According to ML-r²SCAN+U shifted to the HSE06 gap, rhombohedral ordered Ta0.5Nb0.5Zn2FeO6 (R3, #146) has an onset of direct absorption at 10 per μm of 4.11 eV.